Wherever a method is named below, the value is a machine-learned estimate of what it would give, not a calculation or measurement. Some random noise has been added.

Note that the ML-estimated HSE06 pair binding energy (positive means attraction) for neutral defects for the F–Nb complex (F_i–Nb_Si) in zincblende SiGe (ordered alloy) is about 2.3 eV.
The ML-estimated HSE06 Eb (neutral defects, energy released on pairing) for an interstitial Fe atom next to an interstitial Ti atom in Ge is 1.81 eV.
Using ML-estimated HSE06, we find that the association energy (energy released on pairing) for neutral pair from neutral constituents for interstitial Cl next to interstitial Ta in diamond-cubic Ge (Fd-3m) is 0.7 eV.
Density functional theory with ML-estimated HSE06 puts the incremental interstitial binding energy for a vacant site bordered by two Ge in substitutional positions in elemental silicon-I after capturing one Nb atom in an interstitial position (remark: all defects neutral) at 2.9 eV.
Within ML-estimated HSE06, the overall cluster binding energy (all species neutral, positive when more stable than the fully separated parts) for a vacant site bordered by one Sb and three Mg in substitutional positions in diamond-cubic Ge (Fd-3m) comes to about 5.0 eV.
ML-estimated HSE06 puts the binding energy E_b (positive means attraction) for neutral pair from neutral constituents for the W_i–P_Ge complex in α-germanium at about 0.7 eV.
We consider the complex formed by a substitutional Sc impurity at the Ge site and an Au interstitial (Sc(Ge)–Au(i)) in zinc-blende SiGe (modeled as an ordered alloy), for which the ML-estimated HSE06 association energy (positive = bound) for neutral pair from neutral constituents is about 2.9 eV.
The cumulative binding energy that ML-estimated HSE06 assigns to a cluster of three Te and one Be substituted next to a vacancy in diamond-cubic germanium (remark: all defects neutral) is about 7.9 eV.
System: an Ag–Ni defect pair (Ag_{Ge}–Ni_{i}) in zinc-blende SiGe (compositionally ordered alloy); functional: ML-estimated HSE06; Eb (positive = bound) for neutral pair from neutral constituents: about 1.32 eV.
The ML-estimated HSE06 value of the binding energy for neutral defects (energy cost of separating the pair) for Cu on Ge's site next to Se on Si's site in zinc-blende SiGe (F-43m, an ordered alloy) is 2.3 eV.
The short answer is that the ML-estimated HSE06 binding energy E_b for neutral pair from neutral constituents (isolated defects minus complex) for a nearest-neighbor B_i–Cr_i pair in zinc-blende SiGe (an ordered alloy) is 1.6 eV.
The ML-estimated HSE06 result for the vacancy-dopant cluster binding energy (amount by which the neutral cluster lies below all its isolated neutral parts) of a vacancy whose nearest neighbours include two Te and two Zn in diamond cubic Si (Fd-3m) is about 9.5 eV.
In this work, the complex binding energy for neutral defects (> 0 is attractive) for the complex formed by a Se substitutional on Si and a S substitutional on Si in zinc-blende SiGe (long-range-ordered alloy) at the ML-estimated HSE06 level is about 0.70 eV.
For the binding energy (positive if they attract) (between neutral defects) of Hf on Ge's site next to interstitial Na in diamond-cubic Ge (Fd-3m), ML-estimated HSE06 yields about 0.8 eV.
For the Nb-Ga pair (Nb_i–Ga_Si) in zinc-blende Si0.5Ge0.5 (ordered alloy), we find the ML-estimated HSE06 binding energy of the complex for neutral defects (isolated defects minus complex) to be about 1.4 eV.
ML-estimated HSE06 puts the binding energy (positive if they attract) (between neutral defects) for Fe_Ge–Ga_Si in zincblende GeSi (ordered arrangement of the alloy atoms) at 0.2 eV.
